NdAl3(BO3)4 in R32 was studied in ML-r2SCAN, where its amorphous limit of the lattice thermal conductivity equals 2.29 W m⁻¹ K⁻¹.
Dy₃Sr₆Sn₅ in Immm was studied in ML-r²SCAN+rVV10, where its crystal density equals 5.60 g/cc.